Ta3S2(010) [Aem2]/PtSi(100) [Pnma] interface by ML-r2SCAN+rVV10 (remark: this method failed a lab check) -> work of separation 0.77 J/m²
Pd7Se4(010) [P21212]/ZnSb2O6(100) [P42/mnm] interface by ML-r2SCAN+rVV10 (remark: this method failed a lab check) -> work of separation 1.12 J/m²
BaSb2O6(10-12) [P-31m]/NiS(11-20) [R3m] interface by ML-r2SCAN+rVV10 (remark: this method failed a lab check) -> work of separation 0.79 J/m²
BaF2(111) [Fm-3m]/Al4C3(0001) [R-3m] interface, fit 2 by ML-r2SCAN+rVV10 (remark: this method failed a lab check) -> work of separation 0.55 J/m²
Xe(111) [Fm-3m]/VC(100) [Fm-3m] interface by ML-r2SCAN+rVV10 (remark: this method failed a lab check) -> work of separation 0.28 J/m²
I4/mmm In(101) on Pm-3m LaMg(100), fit 3 by ML-r2SCAN+rVV10 (remark: this method failed a lab check) -> work of separation 2.01 J/m²
Im-3m Fe(110) on Fm-3m PbSe(100) by ML-r2SCAN+rVV10 (remark: this method failed a lab check) -> work of separation 1.92 J/m²
Ti5Al2C3(0001) [R-3m]/CdS(110) [F-43m] interface by ML-r2SCAN+rVV10 (remark: this method failed a lab check) -> work of separation 2.90 J/m²
Ti5Se4(100) [I4/m]/HoTl(111) [Pm-3m] interface by ML-r2SCAN+rVV10 (remark: this method failed a lab check) -> work of separation 1.18 J/m²
P63mc InN(11-20) on I-42d ZnSnAs2(110), fit 2 by ML-r2SCAN+rVV10 (remark: this method failed a lab check) -> work of separation 1.25 J/m²
Ga2O3(100) [C2/m]/Pr2O3(110) [Ia-3] interface by ML-r2SCAN+rVV10 (remark: this method failed a lab check) -> work of separation 1.12 J/m²
Ti3Al(0001) [P63/mmc]/InSe(0001) [P63/mmc] interface by ML-r2SCAN+rVV10 (remark: this method failed a lab check) -> work of separation 1.84 J/m²
P213 PdGa(110) on F-43m GaN(100) by ML-r2SCAN+rVV10 (remark: this method failed a lab check) -> work of separation 3.37 J/m²
Pd13Te3(111) [Fd-3m]/NdTe(100) [Fm-3m] interface by ML-r2SCAN+rVV10 (remark: this method failed a lab check) -> work of separation 2.44 J/m²
ZnSiO3(110) [C2/c]/Si2CN4(100) [Aea2] interface by ML-r2SCAN+rVV10 (remark: this method failed a lab check) -> work of separation 1.50 J/m²
RhSi(100) [P213]/KMgF3(100) [Pm-3m] interface by ML-r2SCAN+rVV10 (remark: this method failed a lab check) -> work of separation 0.55 J/m²
Pm-3m FeNi3(100) on Fm-3m GeTe(100), fit 2 by ML-r2SCAN+rVV10 (remark: this method failed a lab check) -> work of separation 2.66 J/m²
BAs(100) [F-43m]/YSi2(001) [I41/amd] interface by ML-r2SCAN+rVV10 (remark: this method failed a lab check) -> work of separation 2.27 J/m²
Mo3Ge(100) [Pm-3n]/Ti(0001) [P63/mmc] interface by ML-r2SCAN+rVV10 (remark: this method failed a lab check) -> work of separation 4.79 J/m²
Sr2PdO3(101) [Immm]/BaZnO2(10-10) [P3121] interface by ML-r2SCAN+rVV10 (remark: this method failed a lab check) -> work of separation 1.63 J/m²
SnTe(100) [Fm-3m]/RuSb2(010) [Pnnm] interface by ML-r2SCAN+rVV10 (remark: this method failed a lab check) -> work of separation 0.80 J/m²
PrNbO4(110) [C2/c]/LuS(100) [Fm-3m] interface by ML-r2SCAN+rVV10 (remark: this method failed a lab check) -> work of separation 1.28 J/m²
YGa2(10-11) [P6/mmm]/MnF2(100) [P42/mnm] interface by ML-r2SCAN+rVV10 (remark: this method failed a lab check) -> work of separation 0.98 J/m²
P-3m1 MgCl2(0001) on P63mc AlN(0001)B, fit 3 by ML-r2SCAN+rVV10 (remark: this method failed a lab check) -> work of separation 0.34 J/m²
SrCO3(100) [Pnma]/RbI(110) [Fm-3m] interface, fit 3 by ML-r2SCAN+rVV10 (remark: this method failed a lab check) -> work of separation 0.42 J/m²
Fm-3m Pt(111) on Cmcm SnSe(010) by ML-r2SCAN+rVV10 (remark: this method failed a lab check) -> work of separation 1.74 J/m²
ZnS(110) [F-43m]/WSe2(0001) [P63/mmc] interface by ML-r2SCAN+rVV10 (remark: this method failed a lab check) -> work of separation 0.26 J/m²
NbGa3(001) [I4/mmm]/Cu(110) [Fm-3m] interface, fit 4 by ML-r2SCAN+rVV10 (remark: this method failed a lab check) -> work of separation 3.08 J/m²
Na(110) [Im-3m]/CaO(100) [Fm-3m] interface by ML-r2SCAN+rVV10 (remark: this method failed a lab check) -> work of separation 0.34 J/m²
TiS2(0001) [P-3m1]/LiTaO3(11-20) [R3c] interface by ML-r2SCAN+rVV10 (remark: this method failed a lab check) -> work of separation 0.36 J/m²
TiSi(110) [Pnma]/MgCN2(01-12) [R-3m] interface by ML-r2SCAN+rVV10 (remark: this method failed a lab check) -> work of separation 0.73 J/m²
Ni3P(110) [I-4]/BN(100) [F-43m] interface by ML-r2SCAN+rVV10 (remark: this method failed a lab check) -> work of separation 2.59 J/m²